1. Ga4B6O15 (R3), interstitial B: ML-r²SCAN with HSE06 band edges (remark: further charges may be stable) charge-state transition level (0/+) referenced to the VBM 3.42 eV
2. Cu2Ni2AuS4 (Fmm2), Ni interstitial: ML-HSE06 (remark: further charges may be stable) charge-state transition level (0/+) referenced to the VBM 0.66 eV
3. Ba3BN3 (P4/mmm), N vacancy defect: ML-r²SCAN with HSE06 band edges (remark: further charges may be stable) charge-state transition level (0/+) referenced to the VBM 1.27 eV
4. Bi2Te3 (R-3m), H at an interstitial site: ML-HSE06 (remark: further charges may be stable) charge-state transition level (0/+) referenced to the VBM 0.76 eV
5. Al2GeSe (I-42d), Si dopant on an Al site: ML-HSE06 (remark: further charges may be stable) charge-state transition level (0/+) referenced to the VBM 1.59 eV
6. Ge4Te3Se (R3m), Al on Ge's site: ML-r²SCAN+rVV10 with HSE06 band edges (remark: further charges may be stable) charge-state transition level (0/+) referenced to the VBM 0.24 eV
7. Ca2ZnO3 (Pnma), Al dopant on a Zn site: ML-DD-RSH-CAM (remark: further charges may be stable) charge-state transition level (0/+) referenced to the VBM 5.95 eV
8. tetragonal spinel Mn2TiO4, Mn interstitial: ML-HSE06 (remark: further charges may be stable) charge-state transition level (0/+) referenced to the VBM 2.55 eV